These calculated values have been blurred a little, so none is exact

At the approximate HSE06 level, a vacancy of Si next to interstitial F in diamond cubic Si [Fd-3m] shows a transition level ε(+/0) measured from the VBM of 0.43 eV.
According to approximate HSE06, Cl on C's site next to interstitial O in 4H-SiC [P63mc] has an E_b ((Cl_{C}–O_{i})^+ formed from Cl_{C}^+ + O_{i}^0, > 0 is attractive) of 3.31 eV.
At the approximate HSE06 level, Si on Al's site next to a vacancy of Al in theta-Al2O3 [C2/m] (remark: the host may rearrange around Si_Al–v_Al(0)) shows an E_b ((Si_{Al}–V_{Al})^0 formed from Si_{Al}^+ + V_{Al}^-, > 0 is attractive) of 0.11 eV.
According to approximate HSE06, a complex of a substitutional F impurity at the N site and a substitutional Mn impurity at the Ga site (FN–MnGa) in α-GaN has a transition level ε(2+/+) measured from the VBM of 0.83 eV.
According to approximate HSE06, a complex of a substitutional Al impurity at the Y site and a substitutional F impurity at the O site (AlY–FO) in cubic Y2O3 has an E_b ((Al_{Y}–F_{O})^2+ formed from Al_{Y}^+ + F_{O}^+, > 0 is attractive) of 0.33 eV.
According to approximate HSE06, a complex of a substitutional Ta impurity at the Hf site and a substitutional Zr impurity at the Hf site (TaHf–ZrHf) in monoclinic HfO2 [P21/c] has an E_b ((Ta_{Hf}–Zr_{Hf})^+ formed from Ta_{Hf}^+ + Zr_{Hf}^0, > 0 is attractive) of -0.38 eV.
According to approximate HSE06, a complex of a substitutional Mg impurity at the Si site and an interstitial Cu atom (Mg_{Si}–Cu_{i}) in α-quartz SiO2 (remark: Mg_Si–Cu_i(+1) can rearrange into a lower defect; Mg_Si–Cu_i can rearrange into a lower defect) has a transition level ε(2+/+) measured down from the CBM of 7.31 eV.
According to approximate HSE06, K on Sn's site next to N on O's site in α-SnO [P4/nmm] has an E_b (E_F at midgap, > 0 is attractive) of -1.02 eV.
At the approximate r2SCAN level, Hf migration by the vacancy mechanism in BN [F-43m] (zinc-blende, on B's site, paired with a vacancy of B, charge -2) shows a 3D migration barrier of 5.48 eV.
According to approximate HSE06, C on O's site next to Sc on Hf's site in HfZrO4 [Pc] (an ordered alloy) has a transition level ε(2+/+) measured from the VBM of 3.08 eV.
At the approximate HSE06 level, a complex of a substitutional Ge impurity at the La site and an O self-interstitial (Ge_{La}–O_{i}) in hexagonal La2O3 [P-3m1] shows an E_b ((Ge_{La}–O_{i})^+ formed from Ge_{La}^+ + O_{i}^0, > 0 is attractive) of 0.02 eV.
According to approximate HSE06, Al on Si's site next to Hf on Si's site in beta-Si3N4 [P63/m] has an E_b (E_F at the VBM, > 0 is attractive) of -0.14 eV.
At the approximate HSE06 level, a complex of a substitutional In impurity at the Ga site and a Ga vacancy (InGa–VGa) in monoclinic Ga2O3 (remark: In_Ga–v_Ga(-3) may not be converged; In_Ga–v_Ga can rearrange into a lower defect) shows a transition level ε(2−/3−) measured from the VBM of 1.76 eV.
According to approximate HSE06, a complex of a substitutional C impurity at the N site and a substitutional Ge impurity at the Al site (CN–GeAl) in w-AlN has an E_b ((C_{N}–Ge_{Al})^0 formed from C_{N}^- + Ge_{Al}^+, > 0 is attractive) of 1.38 eV.
At the approximate HSE06 level, a complex of a S vacancy and a Zn vacancy (VS–VZn) in zinc-blende ZnS shows an E_b (neutral pair from neutral constituents, > 0 is attractive) of 3.3 eV.
At the approximate r2SCAN level, interstitial Zr (Zr_{i}) diffusion in fluorite-type CaF2 [Fm-3m] (charge state +4) (remark: 2 of the search's elastic bands or relaxations gave no result, which could hide a lower path; In r2SCAN a form with the displaced host atom further from the guest, or the host further rearranged, lies up to 0.8 eV below the lowest compact form; The r2SCAN search in 324 sites also met a path whose top is at only about 2.4 eV; The lowest form's or the saddle's largest moves, in the smaller cell and then in HSE06, add up to over 0.8 Å, so HSE06's value is less sure) shows a 3D migration barrier of 2.83 eV.
At the approximate r2SCAN level, vacancy-assisted diffusion of substitutional Cl on O sites in bixbyite Sc2O3 [Ia-3] (charge state +1) (remark: At the lowest form or the saddle a carrier is only weakly bound, and spreads over much of the supercell) shows a 3D migration barrier of 2.92 eV.
According to approximate r2SCAN, vacancy-assisted diffusion of substitutional Mg on Cd sites in zinc-blende CdTe [F-43m] (charge state -2) has a 3D migration barrier of 0.95 eV.
According to approximate HSE06, N on O's site next to Si on Al's site in rhombohedral LaAlO3 [R-3c] has an E_b ((N_{O}–Si_{Al})^+ formed from N_{O}^0 + Si_{Al}^+, > 0 is attractive) of -0.25 eV.
At the approximate HSE06 level, a complex of a substitutional Si impurity at the As site and a B vacancy (SiAs–VB) in cubic BAs shows an E_b ((Si_{As}–V_{B})^2- formed from Si_{As}^- + V_{B}^-, > 0 is attractive) of -0.15 eV.
According to approximate HSE06, a complex of a substitutional Zn impurity at the Ga site and a Ga vacancy (ZnGa–VGa) in ZB GaAs (remark: the host may rearrange around Zn_Ga–v_Ga(-1); Zn_Ga–v_Ga can rearrange into a lower defect) has a transition level ε(−/2−) measured from the VBM of 1.07 eV.
At the approximate r2SCAN level, F migration by the vacancy mechanism in In2O3 [Ia-3] (bixbyite, on O's site, paired with a vacancy of O, charge +1) (remark: r2SCAN's barrier changed by -0.48 eV from the smaller supercell to the larger, so it may not be converged in the cell's size; The final single points moved r2SCAN's barrier by +0.17 eV, so it depends on the k-points, or on which electronic state a run finds; At the lowest form or the saddle a carrier is only weakly bound, and spreads over much of the supercell) shows a 3D migration barrier of 1.12 eV.
At the approximate HSE06 level, a complex of a substitutional Cl impurity at the O site and a substitutional Cl impurity at the O site (ClO–ClO) in Cu2O [Pn-3m] shows a transition level ε(+/0) measured from the VBM of 0.72 eV.
According to approximate HSE06, vacancy-assisted diffusion of substitutional N on O sites in zircon-type HfSiO4 [I41/amd] (charge state -1) (remark: At the highest saddle the closed shell isn't the lowest electronic state) has a barrier to migration in the [0 1 0] direction of 4.09 eV.
At the approximate HSE06 level, a complex of a substitutional Zn impurity at the Ga site and a substitutional Zn impurity at the Ga site (ZnGa–ZnGa) in zinc-blende GaP shows an E_b ((Zn_{Ga}–Zn_{Ga})^0 formed from Zn_{Ga}^- + Zn_{Ga}^- + 2 h⁺, > 0 is attractive) of -0.02 eV.
According to approximate HSE06, a complex of a substitutional Al impurity at the Si site and an O vacancy (AlSi–VO) in zircon-type ZrSiO4 has a transition level ε(2+/+) measured down from the CBM of 5.76 eV.
At the approximate HSE06 level, C on O's site next to a vacancy of O in monoclinic ZrO2 [P21/c] (remark: C_O–v_O(+8) is lower with its parts further apart; the host may rearrange around C_O–v_O(+8); C_O–v_O(+8) may not be converged; C_O–v_O(+6) may not be converged) shows a transition level ε(8+/6+) measured down from the CBM of 3.21 eV.
According to approximate HSE06, a complex of a Ge vacancy and an O vacancy (VGe–VO) in rutile GeO2 (remark: v_Ge–v_O(+2) can rearrange into a lower defect; the host may rearrange around v_Ge–v_O(+2); a lower state of v_Ge–v_O(+2) may be missing; the host may rearrange around v_Ge–v_O(+1); v_Ge–v_O can rearrange into a lower defect) has a transition level ε(2+/+) measured from the VBM of 1.06 eV.
According to approximate HSE06, a complex of a substitutional As impurity at the Si site and an interstitial H atom (As_{Si}–H_{i}) in zinc-blende SiGe (ordered mixed crystal) (remark: As_Si–H_i(0) can rearrange into a lower defect; As_Si–H_i can rearrange into a lower defect) has a transition level ε(2+/0) measured down from the CBM of 0.76 eV.
According to approximate HSE06, Mg on Ti's site next to Mg on Ti's site in tetragonal SrTiO3 [I4/mcm] (remark: sensitive to the host's soft mode; the perfect host can distort, which the reference lacks) has an E_b ((Mg_{Ti}–Mg_{Ti})^4- formed from Mg_{Ti}^2- + Mg_{Ti}^2-, > 0 is attractive) of -0.59 eV.
According to approximate HSE06, a complex of a substitutional In impurity at the Sn site and an O vacancy (InSn–VO) in rutile SnO2 [P42/mnm] has an E_b (E_F at midgap, > 0 is attractive) of 1.12 eV.
At the approximate HSE06 level, a complex of a substitutional Si impurity and a substitutional Si impurity (SiGe–SiGe) in diamond-cubic Ge [Fd-3m] shows an E_b ((Si_{Ge}–Si_{Ge})^0 formed from Si_{Ge}^0 + Si_{Ge}^0, > 0 is attractive) of -0.2 eV.